Estimated by a model fitted to DFT

According to ML-estimated r2SCAN+rVV10, Fm-3m Xe(111) on Pnma LaInO3(110) has a work of separation of 0.23 J/m^2.